In place of calculations or measurements, all entries below give a machine-learned model's estimate of what the named method would yield. Some random noise has been added.

For a layer of Ru(0001) on a substrate of SrF₂(110) with 0.27 ML of N sandwiched between them (remark: this method failed a lab check: a work of adhesion's change between two substrates), the interfacial work of separation expected from ML-estimated r²SCAN+rVV10 is 0.56 J m-2.
The ML-estimated r²SCAN+rVV10 relaxed film-substrate work of separation for the Au(001)/TiSi(110) interface after the addition of N at 12.6 atoms per nm² (remark: this method has passed no lab check, and failed one on pairs that react) is 1.58 J m-2.
Q: What is the ML-estimated r²SCAN+rVV10 interfacial work of separation (both surfaces relaxed, impurity retained by the one that binds it more strongly) for Mo(110)/Hf-terminated SrHfO₃(101) with an amount of C equivalent to 1/4 ML between film and substrate (remark: this method failed a lab check: a work of adhesion's change between two substrates)? A: 1.7 J m-2.
Using ML-estimated DFT (r2SCAN), we find that the separation energy per unit area (after relaxation, impurity kept on the side that minimizes the energy) for Li₂O(110) covered first with N at 0.20 monolayer coverage and then with Zn(0001) (remark: not checked against measurements) is 1.03 J m-2.
As for the interface between Ir(111) and Ti-terminated Ti₅Si₃(101̄1) containing 10.7 atoms of H per square nanometre (remark: not checked against measurements), the work of separation (relaxed, with the impurity staying on whichever surface gives the lower energy) with ML-estimated DFT (r2SCAN) comes out at about 3.0 J m-2.
The short answer is that the ML-estimated r²SCAN+rVV10 relaxed separation work for Ru(0001) on BaO-terminated BaSnO₃(001) with 9.8 atoms of O per square nanometre trapped beneath the film (remark: this method failed a lab check: a work of adhesion's change between two substrates) is 0.4 J m-2.
Using ML-estimated DFT (r2SCAN), we find that the relaxed work of separation (cost per unit area of detaching the film, with the impurity on the more favourable face) for TiAl(101) on BeAl₂O₄(101) with 7.9e14 C atoms per square centimetre between them (remark: not checked against measurements) is 1.1 J m-2.
The predicted relaxed film-substrate work of separation for Ag(001) on PtCoO₂(011̄2) with a sheet density of 5.8e14 O atoms per cm² between them (remark: this method has passed no lab check, and failed one on pairs that react), using ML-estimated r²SCAN+rVV10, is 1.6 J m-2.
The ML-estimated r²SCAN+rVV10 prediction for the impurity-modified work of separation of CoAl(110) in contact with Hf-terminated HfB₂(0001) across an interface containing F impurities at 3.5e14 cm⁻² (remark: this method has passed no lab check, and failed one on pairs that react) is 2.3 J m-2.
The entry for TaB(111) coated with Cu(001), with 12.9 atoms of C per square nanometre at the boundary (remark: not checked against measurements) records the ML-estimated DFT (r2SCAN) work of separation as about 1.7 J m-2.
ML-estimated r²SCAN+rVV10 predicts the relaxed separation work for the Sb(0001)/GaN(112̄0) interface after the addition of 7.0 atoms/nm² of S (remark: this method failed its lab check) to be 0.4 J m-2.
For the relaxed adhesion energy (work per area to split the interface, minimized over which surface keeps the impurity) of CuAu(101) bonded to MoB(112) with 6.5 atoms/nm² of F in between (remark: this method has passed no lab check, and failed one on pairs that react), ML-estimated r²SCAN+rVV10 yields about 1.12 J m-2.
This section concerns the Au(001)/NaCl(110) junction incorporating 0.81 ML of Cl (remark: not checked against measurements), whose impurity-modified work of separation in ML-estimated DFT (r2SCAN) is about 0.2 J m-2.
With ML-estimated r²SCAN+rVV10, the relaxed work of separation (cost per unit area of detaching the film, with the impurity on the more favourable face) for an interface holding an amount of B equivalent to 2.17 ML between Sb(0001) and Ta₂Si(101) (remark: this method has passed no lab check, and failed one on pairs that react) is 0.8 J m-2.
The value we adopt for the ML-estimated DFT (r2SCAN) relaxed work of separation (cost per unit area of detaching the film, with the impurity on the more favourable face) of Na(110) bonded to Ti-terminated Ti₅Si₃(101̄1) with an amount of Al equivalent to 1.10 ML in between (remark: not checked against measurements) is about 0.8 J m-2.
